Na9Sr4Li3Nb2Tc6O27 [P-1] by ML-hybrid DFT (HSE06) → electronic contribution to the dielectric constant 4.6
BaSiB$_{2}$Se$_{6}$ [P1, #1] by ML-r²SCAN and PBEsol+U → electronic contribution to the dielectric constant 7.0
SrAl$_{4}$O$_{7}$ [P6$_{3}$/m, #176] by ML-DFT (r2SCAN) → electronic contribution to the dielectric constant from r2SCAN 2.9
AlAsO4 [C2/m] by ML-DFT (r2SCAN) → electronic contribution to the dielectric constant 3.2
K$_{5}$TlCl$_{6}$ [C2/m, #12] by ML-r²SCAN and r²SCAN+rVV10 → electronic contribution to the dielectric constant 2.5
Eu$_{3}$GaO$_{6}$ [P-1, #2] by ML-PBEsol+U → electronic contribution to the dielectric constant 4.8
GdLa3O6 [P-1] by ML-HSE06, on the structure from r²SCAN → ε$_{∞}$ (HSE06) 3.8
rubidium potassium magnesium fluoride RbK₂Mg₂F₇ [I4/mmm, no. 139] by ML-DFT (r2SCAN) → electronic contribution to the dielectric constant from r2SCAN 2.0
NaHTeSe$_{4}$ [P2$_{1}$/c, #14] by ML-DFT (r2SCAN) → electronic contribution to the dielectric constant 7.7
Ni$_{2}$NbBO$_{6}$ [Pnma, #62] by ML-hybrid DFT (HSE06) → electronic contribution to the dielectric constant 4.3
Li$_{2}$Pd$_{3}$O$_{4}$ [Immm, #71] by ML-hybrid DFT (HSE06) → electronic contribution to the dielectric constant 6.5
K$_{3}$BiO$_{5}$ [I4/m, #87] by ML-DFT (r2SCAN) → electronic contribution to the dielectric constant from r2SCAN 3.0
ordered TlTe$_{1.5}$Se$_{0.5}$ [P3m1, #156] by ML-hybrid DFT (HSE06) → electronic contribution to the dielectric constant 19
In$_{2}$AlAsP$_{2}$ [P2$_{1}$, #4] by ML-DFT (r2SCAN) → electronic contribution to the dielectric constant from r2SCAN 9
K$_{5}$IBr$_{8}$ [Amm2, #38] by ML-DFT (r2SCAN) → electronic contribution to the dielectric constant from r2SCAN 3.1
Mg$_{5}$Al$_{14}$Si$_{5}$P$_{24}$ [P1, #1] by ML-DFT (r2SCAN) → electronic contribution to the dielectric constant from r2SCAN 7.6
Ga$_{2}$TaO$_{5}$ [I4/m, #87] by ML-hybrid DFT (HSE06) → electronic contribution to the dielectric constant 4.1
Ra$_{2}$CaMg$_{2}$Zn$_{4}$F$_{18}$ [Cmc2$_{1}$, #36] by ML-r²SCAN+U and HSE06 → electronic contribution to the dielectric constant 2.2
HfMg2ZnO5 [P4/nmm] by ML-DFT (r2SCAN) → electronic contribution to the dielectric constant 3.7
CaZrS$_{3}$ [Pnma, #62] by ML-hybrid DFT (HSE06) → electronic contribution to the dielectric constant 7.4
Tc$_{3}$TeI$_{7}$ [P23, #195] by ML-DFT (r2SCAN) → electronic contribution to the dielectric constant from r2SCAN 7.9
Ag$_{4}$SbMo$_{2}$AuO$_{12}$ [Pnma, #62] by ML-DFT (r2SCAN) → electronic contribution to the dielectric constant 4.9
ScGaP$_{2}$ [Cmc2$_{1}$, #36] by ML-DFT (r2SCAN) → electronic contribution to the dielectric constant from r2SCAN 12
AgZnInTe$_{3}$ [C222$_{1}$, #20] by ML-hybrid DFT (HSE06) → electronic contribution to the dielectric constant 8